ML-HSE06 + spin-orbit coupling gives an In<sub>0.125</sub>Ga<sub>0.875</sub>Sb/Zn<sub>0.625</sub>Cd<sub>0.375</sub>S heterostructure grown on GaAs(110) (remark: this method failed a lab check) a valence-band edge of the first layer above that of the second layer of 2.54 eV.
ML-HSE06 + spin-orbit coupling predicts that In0.0625Ga0.9375N/GaN on GaN(0001) (remark: this method failed a lab check) has a valence-band edge of the first layer above that of the second layer of 0.08 eV.
ML-HSE06 + spin-orbit coupling gives an In<sub>0.5625</sub>Ga<sub>0.4375</sub>P/Hg<sub>0.3125</sub>Zn<sub>0.6875</sub>Se heterostructure grown on GaAs(001) (remark: this method failed a lab check) a valence-band edge of the first layer above that of the second layer of 0.01 eV.
ML-HSE06 + spin-orbit coupling predicts that AlSb/AlAs0.5625Sb0.4375 on In0.9375Ga0.0625As(110) (remark: this method failed a lab check) has a valence-band edge of the first layer above that of the second layer of 0.33 eV.
ML-HSE06 + spin-orbit coupling predicts that a GaAs<sub>0.6875</sub>P<sub>0.3125</sub>/Ge heterostructure grown on InP(001) (remark: this method failed a lab check) has a valence-band edge of the first layer above that of the second layer of -0.53 eV.
ML-HSE06 + spin-orbit coupling gives a Si<sub>0.90625</sub>Sn<sub>0.09375</sub>/Sn heterostructure grown on Si<sub>0.5</sub>Ge<sub>0.5</sub>(001) (remark: this method failed a lab check) a valence-band edge of the first layer above that of the second layer of -0.74 eV.
ML-HSE06 + spin-orbit coupling predicts that an In<sub>0.1875</sub>Al<sub>0.125</sub>Ga<sub>0.6875</sub>As/In<sub>0.5625</sub>Ga<sub>0.4375</sub>P heterostructure grown on InP(001) (remark: this method failed a lab check) has a valence-band edge of the first layer above that of the second layer of 0.31 eV.
ML-HSE06 + spin-orbit coupling predicts that a Si<sub>0.75</sub>Ge<sub>0.25</sub>/Si<sub>0.875</sub>Sn<sub>0.125</sub> heterostructure grown on GaAs(001) (remark: this method failed a lab check) has a valence-band edge of the first layer above that of the second layer of -0.02 eV.
ML-HSE06 + spin-orbit coupling gives an In<sub>0.75</sub>Al<sub>0.25</sub>As/In<sub>0.6875</sub>Al<sub>0.3125</sub>As heterostructure grown on In<sub>0.75</sub>Al<sub>0.25</sub>As(001) (remark: this method failed a lab check) a valence-band edge of the first layer above that of the second layer of 0.03 eV.
ML-HSE06 + spin-orbit coupling predicts that In0.5Al0.5As/In0.25Al0.75As on GaSb(001) (remark: this method failed a lab check) has a valence-band edge of the first layer above that of the second layer of 0.02 eV.
ML-HSE06 + spin-orbit coupling gives a Zn<sub>0.75</sub>Mg<sub>0.25</sub>Se/In<sub>0.1875</sub>Al<sub>0.8125</sub>P heterostructure grown on In<sub>0.1875</sub>Ga<sub>0.8125</sub>P(001) (remark: this method failed a lab check) a valence-band edge of the first layer above that of the second layer of -0.12 eV.
ML-HSE06 + spin-orbit coupling gives GaAs0.5625Sb0.4375/In0.125Ga0.875As on GaAs(110) (remark: this method failed a lab check) a valence-band edge of the first layer above that of the second layer of 0.53 eV.
ML-HSE06 + spin-orbit coupling predicts that a GaAs<sub>0.25</sub>Sb<sub>0.75</sub>/In<sub>0.5625</sub>Al<sub>0.4375</sub>As<sub>0.5625</sub>Sb<sub>0.4375</sub> heterostructure grown on Al<sub>0.5</sub>Ga<sub>0.5</sub>As<sub>0.25</sub>Sb<sub>0.75</sub>(001) (remark: this method failed a lab check) has a valence-band edge of the first layer above that of the second layer of 0.32 eV.
ML-HSE06 + spin-orbit coupling predicts that Al0.4375Ga0.5625As0.3125P0.6875/InP on GaAs(001) (remark: this method failed a lab check) has a valence-band edge of the first layer above that of the second layer of -0.14 eV.
ML-HSE06 + spin-orbit coupling predicts that an AlP<sub>0.625</sub>Sb<sub>0.375</sub>/Al<sub>0.5</sub>Ga<sub>0.5</sub>As heterostructure grown on GaAs(001) (remark: this method failed a lab check) has a valence-band edge of the first layer above that of the second layer of 0.24 eV.
ML-HSE06 + spin-orbit coupling predicts that a MgSe/Hg<sub>0.375</sub>Cd<sub>0.625</sub>S heterostructure grown on Si<sub>0.71875</sub>Ge<sub>0.28125</sub>(001) (remark: this method failed a lab check) has a valence-band edge of the first layer above that of the second layer of -0.46 eV.